Estimated by a model fitted to DFT

Compound, Theory, Remark, Work of separation [J/m²]
Fm-3m DyH2(111) on I41/amd MoB(001), estimated r²SCAN+rVV10, -, 2.63
Pd (001) on rock salt-structured TiC (001), estimated r²SCAN+rVV10, "this method has passed no lab check, and failed one on pairs that react", 2.92
TiH₂ (101) (I4/mmm) deposited on GaP (110) (F4̄3m), estimated r²SCAN+rVV10, this method failed a lab check: work of separation, 1.15
TaN (100) (Fm3̄m) deposited on TiNb₃O₆ (101̄1) (R3̄), estimated r²SCAN+rVV10, this method failed a lab check: work of separation, 1.61